Typical value at room temperature, ML-estimated volume per atom of Ir3NdSi2: 16.4 Å³ per atom